Machine-learning estimates, not calculations

Compound & Functional & Remark & Ideal work of separation [J/m2] \\
\hline
P6222 NbSi2(10-10) on Pm-3m LiTl(100) & ML-estimated r²SCAN+rVV10 & - & 1.9 \\
Pnma TiSi(001) on R-3m BaGeF6(11-20) & ML-estimated r²SCAN+rVV10 & this method failed a lab check: work of separation & 0.6 \\
YCo$_5$(10$\bar{1}$0) (P6/mmm) on top of HfSi$_2$(001) (Cmcm) & ML-estimated r²SCAN+rVV10 & - & 4.6 \\
TiGe$_2$(001) (Fddd) on top of Ta$_2$Se(001) (P4/nmm) & ML-estimated r²SCAN+rVV10 & - & 0.7 \\
P63/mmc Nb2AlC(0001) on P63/mmc Zn(10-10) & ML-estimated r²SCAN+rVV10 & - & 3.6 \\
ZrTe$_2$(0001) (P$\bar{3}$m1) on top of SrZn$_2$P$_2$(0001) (P$\bar{3}$m1) & ML-estimated r²SCAN+rVV10 & this method failed a lab check: work of separation & 0.6 \\
HfH$_2$(101) (I4/mmm) on top of Zr$_2$InN(0001) (P6$_3$/mmc) & ML-estimated r²SCAN+rVV10 & - & 3.5 \\
Hf(0001) on TiN(110) (rock salt structure) & ML-estimated r²SCAN+rVV10 & this method has passed no lab check, and failed one on pairs that react & 4.1 \\
Nb$_6$C$_5$(021) (C2/m) on top of KZnF$_3$(110) (Pm$\bar{3}$m) & ML-estimated r²SCAN+rVV10 & this method failed a lab check: work of separation & 1.4 \\
Pd$_3$S(001) (Cmcm) on top of CaGeN$_2$(100) (I$\bar{4}$2d) & ML-estimated r²SCAN+rVV10 & this method failed a lab check: work of separation & 2.2 \\
Mn$_2$Au(001) (I4/mmm) on top of SrMg(100) (Pm$\bar{3}$m) & ML-estimated r²SCAN+rVV10 & - & 2.3 \\
InTe(100) (Fm$\bar{3}$m) on top of Ti$_6$O(10$\bar{1}$0) (P$\bar{3}$1c) & ML-estimated r²SCAN+rVV10 & - & 2.3 \\